Estimates for ideal, clean interfaces

With ML-r2SCAN+rVV10, we obtain for YGe3(021)/SrO(100) (remark: this method failed a lab check: work of separation) an interface separation energy of 0.74 J/m2. Calculations on TiB2(10-11)/Sb2Te2Se(0001) with ML-r2SCAN+rVV10 (remark: this method failed a lab check: work of separation) yield an interface separation energy of 0.73 J/m2. Calculations on MoB(001)/BaF2(111) with ML-r2SCAN+rVV10 (remark: this method failed a lab check: work of separation) yield an interface separation energy of 0.68 J/m2. Calculations on Hf3AlN(001)/LiI(111) with ML-r2SCAN+rVV10 (remark: this method failed a lab check: work of separation) yield an interface separation energy of 0.88 J/m2. With ML-r2SCAN+rVV10, we obtain for Im-3m Mo(100) on I-42d CuGaSe2(110) (remark: this method failed a lab check: work of separation) an interface separation energy of 2.61 J/m2. Calculations on AlAs(100)/ScF3(100) with ML-r2SCAN+rVV10 yield an interface separation energy of 1.32 J/m2. Calculations on Fddd TiGe2(001) on P63/mmc Ti2GaC(0001) with ML-r2SCAN+rVV10 yield an interface separation energy of 4.13 J/m2. Calculations on CuAl2(211)/PtCoO2(0001) with ML-r2SCAN+rVV10 yield an interface separation energy of 6.03 J/m2. Calculations on MoP2(010)/CdCN2(11-20) with ML-r2SCAN+rVV10 (remark: this method failed a lab check: work of separation) yield an interface separation energy of 0.64 J/m2. Calculations on Pb(100)/Y2BiO2(103) with ML-r2SCAN+rVV10 yield an interface separation energy of 0.7 J/m2. With ML-r2SCAN+rVV10, we obtain for BaMg2Bi2(0001)/Li3P(0001) an interface separation energy of 0.88 J/m2. With ML-r2SCAN+rVV10, we obtain for Fm-3m Ir(110) on Pm-3n Nb3Ge(110) an interface separation energy of 6.26 J/m2.